Machine-learning estimates, not calculations

Compound	Theory	Remark	Work of interfacial separation [J m⁻²]
Pmmn TaNi3(010) on F-43m InAs(100)	ML-estimated r2SCAN+rVV10	this method failed a lab check: work of separation	3.5
molybdenum phosphide (10-10)/silver metasilicate (001)	ML-estimated r2SCAN+rVV10	this method failed a lab check: work of separation	1.74
tungsten mononitride (10-10)/chrome carbide (100)	ML-estimated r2SCAN+rVV10	-	3.44
titanium disilicide (010) [Fddd]/beryllium sulfide (110)	ML-estimated r2SCAN+rVV10	this method failed a lab check: work of separation	0.76
cubic lanthanum(111)/HfMo2(111)	ML-estimated r2SCAN+rVV10	-	3.45
discandium carbide (0001)/barium fluoride (111)	ML-estimated r2SCAN+rVV10	this method failed a lab check: work of separation	0.92
Fm-3m TiC(100) on Fm-3m LaSb(100)	ML-estimated r2SCAN+rVV10	-	1.15
palladium ditelluride (0001)/niobium gallium carbide (0001)	ML-estimated r2SCAN+rVV10	-	2.88
Pm-3m YAg(110) on Cmce KO(111)	ML-estimated r2SCAN+rVV10	this method failed a lab check: work of separation	0.56
nickel nitride (10-11)/trinickel diselenide (10-11)	ML-estimated r2SCAN+rVV10	-	2.48
Fm-3m NdTe(100) on P-3m1 CaCd2Sb2(10-11)	ML-estimated r2SCAN+rVV10	this method failed a lab check: work of separation	0.81
K3OI(100)/palladium diselenide (001)	ML-estimated r2SCAN+rVV10	-	0.76
Pm-3m TiRu(100) on P6/mmm AlB2(0001)	ML-estimated r2SCAN+rVV10	-	5.53
MgBe2N2(0001)/tungsten diselenide (0001)	ML-estimated r2SCAN+rVV10	-	0.35
hexagonal niobium nitride (10-10)/IrGe(011)	ML-estimated r2SCAN+rVV10	-	1.14
Y2BiO2(001)/sodium bifluoride (01-12)	ML-estimated r2SCAN+rVV10	this method failed a lab check: work of separation	1.23